Estimated by a model fitted to DFT

formula & theory & remark & work of separation [J/m²] \\
\hline
L12 VIr$_3$(100) grown on bcc W(100) & estimated r²SCAN+rVV10 & - & 6.27 \\
hexagonal Pd$_2$Ge(11$\bar{2}$1) grown on half-Heusler TaRuSb(110) & estimated r²SCAN+rVV10 & this method failed a lab check: work of separation & 2.69 \\
F-43m GaSb(100) on R-3 MgTiO3(0001) & estimated r²SCAN+rVV10 & - & 0.74 \\
Fd-3m MgCu2(111) on Fm-3m Au(110) & estimated r²SCAN+rVV10 & - & 3.2 \\
Sr(001) on top of NbN(110) & estimated r²SCAN+rVV10 & this method has passed no lab check, and failed one on pairs that react & 2.31 \\
tetragonal Sn(100) grown on hexagonal InGaO$_3$(0001) & estimated r²SCAN+rVV10 & this method failed a lab check: work of separation & 0.75 \\
hexagonal Be(0001) grown on cubic LaN(100) & estimated r²SCAN+rVV10 & this method failed a lab check: work of separation & 1.65 \\
trigonal ZrTe$_2$(0001) grown on D03 LaMg$_3$(111) & estimated r²SCAN+rVV10 & - & 1.37 \\
hexagonal WN(10$\bar{1}$0) grown on tetragonal TaO$_2$(100) & estimated r²SCAN+rVV10 & - & 1.99 \\
CuAu(101) on top of YF$_3$(111) & estimated r²SCAN+rVV10 & this method failed a lab check: a work of adhesion's change between two substrates & 0.51 \\
orthorhombic Ag$_3$Sn(001) grown on cubic TaN(100) & estimated r²SCAN+rVV10 & - & 1.49 \\
orthorhombic TiGe$_2$(001) grown on SiO$_2$(101) [P4$_1$2$_1$2] & estimated r²SCAN+rVV10 & this method failed a lab check: work of separation & 2.2 \\
anti-ThCr2Si2-type Gd$_2$BiO$_2$(101) grown on AlB2-type ThNi$_2$(10$\bar{1}$0) & estimated r²SCAN+rVV10 & - & 2.18 \\
Ce(001) on NaCl(110) (rock salt structure) & estimated r²SCAN+rVV10 & this method failed a lab check: a work of adhesion's change between two substrates & 0.64 \\
cubic YH$_2$(111) grown on orthorhombic BaAg$_2$(112) & estimated r²SCAN+rVV10 & - & 1.03 \\
P-3m1 Sc2C(0001) on C2/m Nb2Se(001) & estimated r²SCAN+rVV10 & - & 2.09 \\
fcc Au(100) grown on tetragonal BaNb$_7$O$_9$(001) & estimated r²SCAN+rVV10 & - & 1.42 \\
cubic PbTe(111) grown on cubic Li$_2$S(111) & estimated r²SCAN+rVV10 & - & 0.3 \\
SiC(110) [F$\bar{4}$3m] grown on chalcopyrite AgGaTe$_2$(101) & estimated r²SCAN+rVV10 & - & 0.99 \\
Cmce Ga(001) on Pmmn Ag3Sn(001) & estimated r²SCAN+rVV10 & - & 1.2 \\
bcc Li(100) grown on monoclinic TiO(001) & estimated r²SCAN+rVV10 & - & 2.18 \\
fcc Th(110) grown on cubic Ir$_3$Ge$_7$(110) & estimated r²SCAN+rVV10 & - & 3.22 \\
hexagonal PdTe(10$\bar{1}$0) grown on orthorhombic Au$_2$O$_3$(110) & estimated r²SCAN+rVV10 & this method failed a lab check: work of separation & 2.18 \\
tetragonal Hf$_3$Si$_2$(110) grown on orthorhombic MgTi$_2$O$_5$(001) & estimated r²SCAN+rVV10 & this method failed a lab check: work of separation & 3.1 \\
P21/m TaS3(10-2) on I4/mmm Ca4Sb2O(001) & estimated r²SCAN+rVV10 & this method failed a lab check: work of separation & 0.39 \\
monoclinic Ti$_8$Se$_3$(001) grown on hexagonal BN(0001) & estimated r²SCAN+rVV10 & this method failed a lab check: work of separation & 0.62 \\
cubic RhSi(100) grown on cubic InSb(100) & estimated r²SCAN+rVV10 & this method failed a lab check: work of separation & 1.44 \\
P-3m1 TiTe2(0001) on Pm-3m NdB6(111) & estimated r²SCAN+rVV10 & - & 0.49 \\
tetragonal Nb$_{21}$S$_8$(100) grown on cubic DyH$_2$(111) & estimated r²SCAN+rVV10 & - & 1.87 \\
γ′-Cu$_3$Al(001) grown on trigonal BaMg$_2$P$_2$(0001) & estimated r²SCAN+rVV10 & this method failed a lab check: work of separation & 1.43 \\
tetragonal V$_3$B$_2$(201) grown on orthorhombic LaInO$_3$(001) & estimated r²SCAN+rVV10 & this method failed a lab check: work of separation & 3.32 \\
I4/m Nb5Se4(100) on I41md TaAs(001) & estimated r²SCAN+rVV10 & - & 2.03 \\